# Approximate values from a learned model for real and hypothetical materials

compound & functional & remark & result \\
\hline
interface between CuZn (110) and MnP-structured PtSi (011) & ML-r2SCAN+rVV10 & this method failed a lab check & interfacial work of separation 2.43 J/m2 \\
amorphous Si52Ta48 oxide & ML-r2SCAN & a learned potential made the glass & static k value 8.7 \\